ML-HSE06 + SOC predicts that a GaAs1−xPx (x = 0.5)/In0.4375Al0.25Ga0.3125P heterostructure (substrate: GaAs(001)) (remark: this method failed a lab check) has a valence-band edge of GaAs0.5P0.5 above that of In0.4375Al0.25Ga0.3125P of 0.46 eV. ML-HSE06 + SOC gives In0.1875Ga0.8125As0.5625P0.4375/InP on InP(001) (remark: this method failed a lab check) a valence-band edge of In0.1875Ga0.8125As0.5625P0.4375 above that of InP of 0.46 eV.